Machine-learning estimates, not calculations

Formula & Theory & Remark & Result \\
\hline
P-3m1 Mg3Nb6O11(0001) on C2/c GdNbO4(110) & ML-predicted r2SCAN+rVV10 & - & ideal work of separation (W$_{sep}$) 2 J/m^2 \\
P4/mmm TiAl(101)/Fm$\bar{3}$m PbS(100) junction & ML-predicted r2SCAN+rVV10 & this method failed a lab check: work of separation & ideal work of separation (W$_{sep}$) 2 J/m^2 \\
P4132 Nb3Al2C(100) on I4/mmm ZrH2(112) & ML-predicted r2SCAN+rVV10 & - & ideal work of separation (W$_{sep}$) 3 J/m^2 \\
R$\bar{3}$ CaMgC$_{2}$O$_{6}$(10$\bar{1}$4)/R$\bar{3}$m RbSmO$_{2}$(10$\bar{1}$4) junction & ML-predicted r2SCAN+rVV10 & - & ideal work of separation (W$_{sep}$) 0.7 J/m^2 \\
Pbcn V$_{2}$C(110)/Fm$\bar{3}$m Au(110) junction & ML-predicted r2SCAN+rVV10 & - & ideal work of separation (W$_{sep}$) 4.8 J/m^2 \\
P$\bar{3}$m1 SiTe$_{2}$(0001)/Pm$\bar{3}$m SrTl(110) junction & ML-predicted r2SCAN+rVV10 & - & ideal work of separation (W$_{sep}$) 1.3 J/m^2 \\
R$\bar{3}$m Ti$_{5}$Al$_{2}$C$_{3}$(0001)/F$\bar{4}$3m AlP(111)A junction & ML-predicted r2SCAN+rVV10 & this method failed a lab check: work of separation & ideal work of separation (W$_{sep}$) 3.2 J/m^2 \\
P4$_{2}$/mnm MgF$_{2}$(100)/Fm$\bar{3}$m NaF(100) junction & ML-predicted r2SCAN+rVV10 & - & ideal work of separation (W$_{sep}$) 0.3 J/m^2 \\
Pm$\bar{3}$m HfIr$_{3}$(111)/P$\bar{3}$m1 HfSe$_{2}$(0001) junction & ML-predicted r2SCAN+rVV10 & this method failed a lab check: work of separation & ideal work of separation (W$_{sep}$) 1.4 J/m^2 \\
Pm$\bar{3}$m LuPd(110)/R$\bar{3}$m B(01$\bar{1}$2) junction & ML-predicted r2SCAN+rVV10 & this method failed a lab check: work of separation & ideal work of separation (W$_{sep}$) 3.7 J/m^2 \\
Ce(001) bonded to tugarinovite-structured MoO$_{2}$(010) & ML-predicted r2SCAN+rVV10 & this method has passed no lab check, and failed one on pairs that react & separation work 3.2 J/m^2 \\
Fm$\bar{3}$m NdS(100)/R3m GeTe(11$\bar{2}$0) junction & ML-predicted r2SCAN+rVV10 & this method failed a lab check: work of separation & ideal work of separation (W$_{sep}$) 0.9 J/m^2 \\
P4/mmm CoPt(001)/Pm$\bar{3}$m VTc(100) junction & ML-predicted r2SCAN+rVV10 & - & ideal work of separation (W$_{sep}$) 5.2 J/m^2 \\
Cmcm ZrSi$_{2}$(021)/R$\bar{3}$m HgIn(01$\bar{1}$2) junction & ML-predicted r2SCAN+rVV10 & - & ideal work of separation (W$_{sep}$) 1.3 J/m^2 \\
Fm-3m Ar(100) on I-42d CuGaS2(110) & ML-predicted r2SCAN+rVV10 & - & ideal work of separation (W$_{sep}$) 0.2 J/m^2 \\
Fm-3m Co2MnGe(111) on I41/a SrMoO4(101) & ML-predicted r2SCAN+rVV10 & this method failed a lab check: work of separation & ideal work of separation (W$_{sep}$) 0.9 J/m^2 \\
P4/mmm PdHg(110) on P21/c MoO2(010) & ML-predicted r2SCAN+rVV10 & - & ideal work of separation (W$_{sep}$) 0.8 J/m^2 \\
P$\bar{3}$m1 ZrTe$_{2}$(0001)/R$\bar{3}$ CaSnF$_{6}$(01$\bar{1}$2) junction & ML-predicted r2SCAN+rVV10 & this method failed a lab check: work of separation & ideal work of separation (W$_{sep}$) 0.1 J/m^2 \\
Cmmm BiTi$_{8}$O$_{7}$(010)/Fm$\bar{3}$m Pb(111) junction & ML-predicted r2SCAN+rVV10 & - & ideal work of separation (W$_{sep}$) 1 J/m^2 \\
P6$_{3}$/mcm Zr$_{5}$Al$_{3}$C(10$\bar{1}$0)/Fm$\bar{3}$m KI(110) junction & ML-predicted r2SCAN+rVV10 & this method failed a lab check: work of separation & ideal work of separation (W$_{sep}$) 0.5 J/m^2 \\
P4/mmm MnAl(001) on Fd-3m MgSc2S4(100) & ML-predicted r2SCAN+rVV10 & this method failed a lab check: work of separation & ideal work of separation (W$_{sep}$) 1.5 J/m^2 \\
Fm$\bar{3}$m HfO$_{2}$(110)/Fddd Sc$_{2}$S$_{3}$(001) junction & ML-predicted r2SCAN+rVV10 & - & ideal work of separation (W$_{sep}$) 1.6 J/m^2 \\
Rh(001) bonded to Si-terminated A15-structured V$_{3}$Si(111) & ML-predicted r2SCAN+rVV10 & this method has passed no lab check, and failed one on pairs that react & separation work 5.7 J/m^2 \\
P$\bar{3}$m1 TiTe$_{2}$(0001)/Pm$\bar{3}$n Mo$_{3}$Si(110) junction & ML-predicted r2SCAN+rVV10 & - & ideal work of separation (W$_{sep}$) 2 J/m^2 \\